Learned estimates of DFT results for materials that may not exist (not calculations).

formula; method; mass density [g cm⁻³]
non-crystalline Al23.6Si16.4O43.8N16.2; an ML model of a learned potential; 2.8
non-crystalline Si15.7Mg8.4La7.3Ta5.1O63.5; an ML model of a learned potential; 4.4